{"compound": "Ru5Ga6", "space_group": "Immm, No. 71", "method": "ML-r2SCAN meta-GGA", "bare plasma frequency ωpl [eV]": 4.05}
{"compound": "V2IrZn3", "space_group": "Cmmm, No. 65", "method": "ML-r2SCAN meta-GGA", "bare plasma frequency ωpl [eV]": 2.94}
{"compound": "Ti30Cd3Ni3Sb16", "space_group": "I422, No. 97", "method": "ML-r2SCAN meta-GGA", "bare plasma frequency ωpl [eV]": 1.69}
{"compound": "Ba2Ag3Zr", "space_group": "Pmm2, No. 25", "method": "ML-r2SCAN meta-GGA", "bare plasma frequency ωpl [eV]": 2.62}
{"compound": "Y2CuIn", "space_group": "Amm2", "method": "ML-r2SCAN meta-GGA", "bare plasma frequency ωpl [eV]": 3.30}
{"compound": "Mg2Zn3Al", "space_group": "C2/m, No. 12", "method": "ML-r2SCAN meta-GGA", "bare plasma frequency ωpl [eV]": 6.38}
{"compound": "YPtSn4", "space_group": "Cmcm, No. 63", "method": "ML-r2SCAN meta-GGA", "bare plasma frequency ωpl [eV]": 4.25}
{"compound": "Fe3IrAl4", "space_group": "Pmmm", "method": "ML-r2SCAN meta-GGA", "bare plasma frequency ωpl [eV]": 2.70}
{"compound": "Hf6PbAs3S2", "space_group": "Immm", "method": "ML-r2SCAN meta-GGA", "bare plasma frequency ωpl [eV]": 3.65}
{"compound": "YFe14Ge3Pt16", "space_group": "I4/mmm", "method": "ML-r2SCAN meta-GGA", "bare plasma frequency ωpl [eV]": 3.75}
{"compound": "MoLi2", "space_group": "Pnma, No. 62", "method": "ML-r2SCAN, from the Fermi surface", "mean free-carrier plasma frequency ωpl [eV]": 3.08}
{"compound": "PtInGa3", "space_group": "P21/m, No. 11", "method": "ML-r2SCAN meta-GGA", "bare plasma frequency ωpl [eV]": 5.65}
{"compound": "HfMoB2", "space_group": "Amm2, No. 38", "method": "ML-r2SCAN meta-GGA", "bare plasma frequency ωpl [eV]": 3.04}
{"compound": "Mg2P", "space_group": "R3m, No. 160", "method": "ML-r2SCAN meta-GGA", "bare plasma frequency ωpl [eV]": 3.01}
{"compound": "Ca5Rh4In", "space_group": "P4/mmm, No. 123", "method": "ML-r2SCAN meta-GGA", "bare plasma frequency ωpl [eV]": 5.18}
{"compound": "BaTi9In6GeC6", "space_group": "Cm, No. 8", "method": "ML-r2SCAN meta-GGA", "bare plasma frequency ωpl [eV]": 3.12}